Machine-learning estimates, not calculations

compound  method  remark  work of separation W_sep [J m⁻²]
Zr3AlN(021) (Cmcm)/BiGaO3(001) (Pcca)  ML-estimated r²SCAN+rVV10  this method failed a lab check: work of separation  2.94